Estimates, from a fitted model

# ML-estimated heat of formation [eV per atom]; ML-estimated melting temperature T_m [K]; ML-estimated room-temperature thermal conductivity [W/(m K)]; ML-estimated indentation hardness [GPa]
Sc5Ge3 -1.0 2257 3.56 7.2
RbGaBr4 -1.5 583 0.54 0.55
Ba2DyCu3S7 -1.4 1312 0.79 2.52
HfAl0.8Zn2.2 -0.39 1447 37.0 4.22
BH4BrO4 -1.3 499 1.80 1.13
MnTl4MoO10 -1.3 1217 1.32 3.76
Cs3Au0.4Bi1.6Cl9 -1.5 785 0.362 0.81
Tl2BiI5 [R-3m] -0.52 681 0.310 0.464
Ba2NiMoS6 -1.3 1414 0.78 3.09
Ru5Pb3 0.25 1358 6.2 3.32
PrP5O14 -2.7 1078 2.29 6.0
MgSeO4 -1.7 1164 5.2 4.85
SrAs2 -0.8 1307 1.23 2.99
Hg3Pd2Cl2O4 -0.64 942 1.73 1.73
Sr3N2 -0.70 1527 2.41 3.45
Br2O5 0.03 378 2.19 1.58